In0.78Sn0.12Mg0.1Ox glass by ML-r2SCAN+rVV10 (remark: a learned potential made the glass) -> density 6.60 g/cm³
Mg0.46Hf0.35Al0.12Ti0.07O1.48 glass by ML-r2SCAN+rVV10 (remark: a learned potential made the glass) -> density 5.95 g/cm³
non-crystalline W0.39Mo0.31Si0.3 by ML-r²SCAN (remark: a learned potential made the glass) -> density 12.14 g/cm³
silicon calcium oxynitride glass (Si0.65Ca0.35O0.774N0.584) by ML-r2SCAN+rVV10 (remark: a learned potential made the glass) -> density 2.86 g/cm³